# Estimates from a network trained on simulations for materials that may not exist (not simulated directly)

compound & space group & case & theory & remark & ionization energy [eV] \\
\hline
kukharenkoite-(La) (Ba$_2$La(CO$_3$)$_3$F) & - & (10$\bar{1}$) slab, from the bulk band edges & ML-r²SCAN & - & 5.88 \\
O$_8$H$_{10}$K$_2$N$_2$Zn(24$\bar{1}$) & #15 & from the bulk band edges & ML-r2SCAN+rVV10 & - & 5.26 \\
strontium indium nitride SrIn$_2$N$_2$ & #166 & (0001) slab, from the bulk band edges & ML-r²SCAN & - & 4.78 \\
Cd4Te3S & Pmn21 & (110) surface, from the bulk band edges & ML-HSE & - & 5.91 \\
LiIrSiS4 & Imma & (011) surface, from the bulk band edges & ML-r²SCAN & - & 5.10 \\
ordered CdTe$_{0.5}$Se$_{0.5}$(102) & #122 & from the bulk band edges & ML-r2SCAN+rVV10 & - & 5.75 \\
Mg$_3$Te$_2$S(010) & #9 & from the bulk band edges & ML-r2SCAN+rVV10 & - & 6.18 \\
Ag$_2$Co$_3$(As$_2$O$_7$)$_2$(100) & #12 & from the bulk band edges & ML-HSE & - & 7.16 \\
copper platinum fluoride CuPtF$_6$ & #2 & (010) slab, from the bulk band edges & ML-r²SCAN & - & 8.25 \\
Mg3ScN3 & P2/m & (10-2) surface, from the bulk band edges & ML-HSE & - & 3.92 \\
calcium niobium nitride Ca$_2$NbN$_3$ & #15 & (001) slab, from the bulk band edges & ML-HSE & - & 4.70 \\
BiTaO4 & C2/c & (11-2) surface, from the bulk band edges & ML-HSE & - & 7.56 \\
Ba9AsP3N2 & Pm-3m & (110) surface, from the bulk band edges & ML-HSE & - & 1.86 \\
Li$_2$ZrTeO$_6$(010) & #34 & from the bulk band edges & ML-r²SCAN & - & 7.67 \\
palladium zirconium sulfide PdZr$_2$S$_4$ & #8 & (100) slab, from the bulk band edges & ML-r2SCAN+rVV10 & - & 5.23 \\
calcium nickel oxide CaNiO$_2$ & #62 & (210) slab, from the bulk band edges & ML-HSE & - & 5.32 \\
Ba$_3$Ga$_{10}$GeO$_{20}$(20$\bar{1}$) & #12 & from the bulk band edges & ML-r²SCAN & - & 6.69 \\
iron ditelluride (FeTe$_2$) & #58 & (010) slab, from the bulk band edges & ML-r²SCAN & - & 4.58 \\
SiCu$_4$S$_3$(150) & #63 & from the bulk band edges & ML-HSE & - & 5.56 \\
calcium molybdenum oxide Ca$_2$MoO$_4$ & #61 & (100) slab, from the bulk band edges & ML-r2SCAN+U & - & 4.13 \\
lanthanum orthoniobate (LaNbO$_4$) & #15 & (010) slab, from the bulk band edges & ML-HSE & - & 7.89 \\
V$_2$Fe$_2$S$_3$O$_{17}$(11$\bar{2}$1) & #174 & from the bulk band edges & ML-HSE & - & 9.62 \\
BaNa2F8 & C2 & (001) surface, from the bulk band edges & ML-r²SCAN & - & 8.43 \\
Ca3TbGe3N7 & P4/mmm & (110) face, from the bulk band edges & ML-r²SCAN & 4f levels left out & 3.66 \\